Calculated results with some random noise added

formula & symmetry & case & functional & remark & result \\
\hline
quartz-type GeO2 & - & single Hf atom replacing Ge in the first coordination shell of Y occupying one Ge site & approximate HSE06 & the host may rearrange around Hf_Ge–Y_Ge(+1); a lower state of Hf_Ge–Y_Ge(+1) may be missing; Y_Ge can rearrange into a lower defect; the host may rearrange around Y_Ge(+1) & binding energy for Hf_Ge(0) + Y_Ge(+1) → Hf_Ge–Y_Ge(+1) 0.34 eV \\
germanium & - & V_Ge vacancy paired with a missing germanium atom & approximate HSE06 & v_Ge–v_Ge(0) may not be converged & binding energy of the pair in charge state 0 2.03 eV \\
zinc-blende GaSb & - & 1NN complex of a vacancy left by a missing Sb atom with a vacant Ga site & approximate HSE06 & v_Sb can rearrange into a lower defect & binding energy when E_F lies at mid-gap 1.32 eV \\
zinc-blende GaAs & - & Ga_As-Te_As pair & approximate HSE06 & - & binding energy of the pair in charge state 0 0.29 eV \\
α-quartz SiO2 & P3221 & extra K atom between lattice sites as a nearest neighbour of the Al-on-Si substitution & approximate HSE06 & - & binding energy of the 0 complex 1.7 eV \\
Si2N2O & Cmc21 & C_N-N_O complex & approximate HSE06 & - & association energy for C_N(0) + N_O(-1) → C_N–N_O(-1) 0.01 eV \\
zinc-blende InP & - & single Be atom replacing In and Zn substituting for In side by side & approximate HSE06 & the host may rearrange around Be_In–Zn_In(0) & stabilization energy of the pair in Be_In(-1) + Zn_In(-1) + 2 h⁺ → Be_In–Zn_In(0) 0.4 eV \\
C & Fd-3m & nearest-neighbor pair of O on the C site and As substituting for C & approximate HSE06 & - & pair binding energy (As_C(+1) + O_C(0) → As_C–O_C(+1)) 1.67 eV \\
wurtzite GaN & P63mc & Cd substituting for Ga beside a C atom occupying a Ga site & approximate HSE06 & - & fixed-charge binding energy for C_Ga(+1) + Cd_Ga(0) → C_Ga–Cd_Ga(+1) 1.91 eV \\
cubic BN & - & interstitial H atom next to Mg on the B sublattice & approximate HSE06 & - & fixed-charge binding energy for Mg_B(0) + H_i(+1) → Mg_B–H_i(+1) 1.22 eV \\
bulk 2H-WSe2 & - & Cl on the Se sublattice and the Cl-on-Se substitution side by side & approximate HSE06 & Cl_Se–Cl_Se(+2) has its parts in two layers & binding energy (positive if they attract) (Cl_Se(+1) + Cl_Se(+1) → Cl_Se–Cl_Se(+2)) -0.28 eV \\
monoclinic HfO2 & - & La_Hf substitutional defect with substitutional Ba on the Hf site as its nearest neighbour & approximate HSE06 & the host may rearrange around Ba_Hf–La_Hf(0); the host may rearrange around Ba_Hf(0) & binding energy in the neutral charge state 0.5 eV \\